| crystal | symmetry | case | method | remark | result |
|---|---|---|---|---|---|
| Pb(111) on Mo-ended SrMoO3(001) (cubic perovskite structure) | - | - | ML-r2SCAN+rVV10 | this method failed a lab check | interface separation energy 0.96 J/m^2 |
| SrSn3Pd2 | P6/mmm | - | ML-DFT (r2SCAN) | - | bulk modulus K 74 GPa |
| stack with a mixed oxide of silver (75%) and indium (25%) between amorphous SiO2 and amorphous HfO2 | - | - | ML-DFT (r2SCAN) | a learned potential made the glass; this method failed a lab check; the HfO2 is largely crystalline | V_t shift -0.812 V |
| HoPdGa4 | Cmcm | - | ML-DFT (r2SCAN) | - | plasma frequency ω_p 4.71 eV |
| non-crystalline Ta0.59Zr0.21Ti0.2Ox | - | - | ML-r2SCAN+rVV10 | a learned potential made the glass | mass density 6.65 g/cm³ |
| tetragonal Ta15SnGe2 | P4/mmm, No. 123 | - | ML-DFT (PBEsol) | - | elastic shear modulus 60 GPa |
| trigonal Sn3Te2I2 | P-3m1, No. 164 | - | ML-hybrid DFT (HSE06) | - | predicted energy band gap 0.87 eV |
| hexagonal Zr12Ti8Cr3Ga3C2 | P6/mmm, No. 191 | neutral gallium vacancy (VGa), under gallium-rich conditions | ML-DFT (r2SCAN) | - | ΔE_f 3.51 eV |